Estimates for ideal, clean interfaces

PdSi (011) deposited on CoPt (100) | ML-predicted r2SCAN+rVV10 | W_sep: 3.5 J m⁻²
VB (010) deposited on LaRh (001) | ML-predicted r2SCAN+rVV10 | W_sep: 3.36 J m⁻²
ScTaO4 (010) deposited on MgSb2O6 (101) | ML-predicted r2SCAN+rVV10 | W_sep: 1.31 J m⁻²
SrMg (110) deposited on Ir3Ge7 (100) | ML-predicted r2SCAN+rVV10 | W_sep: 2.23 J m⁻²
Sr2Ru3O10 (100) deposited on α-W (100) | ML-predicted r2SCAN+rVV10 | W_sep: 3.89 J m⁻²
TaNi2 (001) deposited on Zr2Si (001) | ML-predicted r2SCAN+rVV10 | W_sep: 4.22 J m⁻²
tetragonal MoO2 (101) deposited on BaMoO3 (111) | ML-predicted r2SCAN+rVV10 | W_sep: 3.11 J m⁻²
HfIr3 (100) deposited on Ge (110) | ML-predicted r2SCAN+rVV10 (remark: this method failed a lab check: work of separation) | W_sep: 4.41 J m⁻²